These calculated values have been blurred a little, so none is exact

* rock-salt MgO, Al_Mg-Sc_Mg complex: approximate HSE06 charge transition level (+2/+1) below the conduction band minimum 0.74 eV